Surrogate-model predictions

film of NiGe(001) on NbSe3(001)
functional: ML-estimated r2SCAN+rVV10
ideal work of separation (W_sep): 0.98 J m-2

film of VTc(110) on CrB4(101)
functional: ML-estimated r2SCAN+rVV10
ideal work of separation (W_sep): 4.57 J m-2

film of Pd2Si(10-10) on ZrSi(001)
functional: ML-estimated r2SCAN+rVV10
ideal work of separation (W_sep): 3.19 J m-2

film of TbTe(100) on CuAl2(110)
functional: ML-estimated r2SCAN+rVV10
ideal work of separation (W_sep): 1.24 J m-2

Al2O3(11−20) (corundum type) with a Pb(111) overlayer
functional: ML-estimated r2SCAN+rVV10
remark: this method failed a lab check: a work of adhesion's change between two substrates
separation work: 0.47 J m-2

P4/mmm TiAl(110) on Im-3m W(100)
functional: ML-estimated r2SCAN+rVV10
ideal work of separation (W_sep): 4.74 J m-2

P4/nmm HfSiS(001) on Pm-3m RbCaF3(110)
functional: ML-estimated r2SCAN+rVV10
remark: this method failed a lab check: work of separation
ideal work of separation (W_sep): 0.62 J m-2

Fm-3m Ir(110) on Fd-3m YIr2(110)
functional: ML-estimated r2SCAN+rVV10
ideal work of separation (W_sep): 5.91 J m-2

film of Pb(111) on Li2Te(110)
functional: ML-estimated r2SCAN+rVV10
remark: this method failed a lab check: work of separation
ideal work of separation (W_sep): 0.4 J m-2

film of YGe(001) on VH2(110)
functional: ML-estimated r2SCAN+rVV10
ideal work of separation (W_sep): 1.9 J m-2

film of Ni3N(0001) on NiTe2(0001)
functional: ML-estimated r2SCAN+rVV10
ideal work of separation (W_sep): 2.25 J m-2

Pmmn Cu3Al(001) on Immm Sr2PdO3(001)
functional: ML-estimated r2SCAN+rVV10
remark: this method failed a lab check: work of separation
ideal work of separation (W_sep): 1.67 J m-2